Estimates, from a fitted model

For each compound: ML-estimated thermal conductivity [W/mK]; ML-estimated average atomic volume [Å³]; ML-estimated bulk modulus [GPa]; ML-estimated formation enthalpy [eV/atom]
KPb2Br5 [I4/mcm] is 0.389 31.5 15.8 -1.23
CaGe2ZnW2O12 is 2.34 11.99 124 -2.25
Tb0.001Zn0.62Mo1.379O4 [C2/m] is 3.08 11.54 136 -1.95
Zr1.12Tl0.225Sb0.675Ir0.98 is 4.67 19.75 157 -0.89
Cd0.48Be0.52Te is 3.34 27.2 51 -0.44
Cs2Si2SnS6 is 0.71 28.8 16.6 -1.09
Ge5Se6S2 is 1.85 26.3 17.5 -0.35
BaO0.95S0.05 is 1.68 21.7 72 -2.84
Cu0.1375Li0.4125K0.4InTe2 is 0.73 32.3 21.1 -0.67
Cs3Sc2Br6F3 is 0.81 30.1 19.5 -2.64
Zn0.96Cd0.04SiAs2 is 9.6 21.5 76 -0.24
Sr4Bi6S13 is 0.86 25.9 43.8 -1.03
LiYbSeO is 3.00 16.14 74 -2.50
MnSnPAs is 5.4 20.9 58 -0.22
B2O7Si2 is 8.4 10.90 80 -2.92
In2SiNiGeS7 is 1.27 21.7 41.0 -0.67